Crystal, Method, Remark, Result
amorphous Si19.6Y14.3Ti1.8O64.3, ML-r²SCAN, a learned potential made the glass, estimated energy gap including band tails 3.65 eV
amorphous AsSbSeS (atomic ratio As:Sb:Se:S = 17:15:31:37), ML-r²SCAN+D3, a learned potential made the glass, estimated band gap (tail states excluded) 1.56 eV
amorphous As29Ge21Ga46Se4, ML-HSE, a learned potential made the glass, estimated band gap (tail states excluded) 1.82 eV
amorphous Ga26.4La13.6O60, ML-HSE, a learned potential made the glass, estimated energy gap including band tails 4.61 eV
amorphous GeTeS (atomic ratio Ge:Te:S = 14:69:17), ML-r²SCAN+D3, a learned potential made the glass, estimated band gap (tail states excluded) 1.05 eV
amorphous Al15.5Ta13.8Ge2.4Ti2O66.4, ML-r²SCAN, a learned potential made the glass, estimated energy gap including band tails 3.52 eV
amorphous AsSeS (atomic ratio As:Se:S = 20:3:77), ML-r²SCAN+D3, a learned potential made the glass, estimated band gap (tail states excluded) 2.15 eV
amorphous Ta52Si48 oxynitride with 14% N, ML-HSE, a learned potential made the glass, estimated energy gap including band tails 3.80 eV
"amorphous Si–Al–O–N (35.3 at.% Si, 2.3 at.% Al, 39.3 at.% O and 23.1 at.% N)", ML-HSE, a learned potential made the glass, estimated energy gap including band tails 4.69 eV
amorphous GaSiAsTeS (atomic ratio Ga:Si:As:Te:S = 5:13:10:51:21), ML-HSE, a learned potential made the glass, estimated band gap (tail states excluded) 1.65 eV
amorphous Ge27Ga10S47Se16, ML-r²SCAN+D3, a learned potential made the glass, estimated band gap (tail states excluded) 2.00 eV
"amorphous Si–Ta–Ti–O–N (24.7 at.% Si, 6.6 at.% Ta, 3.5 at.% Ti, 49.5 at.% O and 15.6 at.% N)", ML-HSE, a learned potential made the glass, estimated energy gap including band tails 3.30 eV
glassy Si0.76Y0.18Ta0.06O1.94, ML-r²SCAN, a learned potential made the glass, estimated energy gap including band tails 4.46 eV
amorphous Mg36Si35Sr29 oxide, ML-r²SCAN, a learned potential made the glass, estimated energy gap including band tails 4.11 eV
amorphous Sr16.8Si16.8Y6.4O60, ML-r²SCAN, a learned potential made the glass, estimated energy gap including band tails 4.28 eV
amorphous GaGeAsSe (atomic ratio Ga:Ge:As:Se = 6:12:13:69), ML-r²SCAN+D3, a learned potential made the glass, estimated band gap (tail states excluded) 1.67 eV